AlAs0.75P0.25–In0.0625Al0.9375As0.1875P0.8125 heterointerface, strained to Si0.0625Ge0.9375 (110) / ML-HSE06 + spin-orbit coupling (remark: this method failed a lab check) / conduction-band offset (In0.0625Al0.9375As0.1875P0.8125 minus AlAs0.75P0.25): -0.11 eV
InAs0.9375Sb0.0625–Zn0.125Mg0.875Se heterointerface, strained to InP (001) / ML-HSE06 + spin-orbit coupling (remark: this method failed a lab check) / conduction-band offset (Zn0.125Mg0.875Se minus InAs0.9375Sb0.0625): 1.15 eV